Machine-learning estimates for possibly hypothetical materials (not first-principles results).

We ran ML-r²SCAN+rVV10 on the BiCl$_3$ homobilayer (remark: this method failed a lab check) and found that its work of separation is 0.192 J/m^2.
We ran ML-r²SCAN on Pd$_3$NiPt$_2$ (space group Cmmm) and found that its ΔE$_f$ is -0.04 eV atom⁻¹.
We ran ML-r²SCAN on SrTi$_3$V$_3$Pt$_6$Pb$_3$ (space group P2$_1$2$_1$2$_1$) and found that its plasma frequency ω$_p$ is 1.55 eV.
We ran an ML model of a dielectric-dependent hybrid with spin–orbit coupling on the β-AlIn$_{0.25}$Ga$_{0.75}$O$_3$/β-Al$_{0.75}$In$_{0.5}$Ga$_{0.75}$O$_3$ interface, (001) orientation, at the in-plane lattice constant of β-Al$_{0.5}$Ga$_{1.5}$O$_3$ (remark: this method failed a lab check) and found that its valence band discontinuity ΔE$_v$ (positive if higher in the first layer) is -0.29 eV.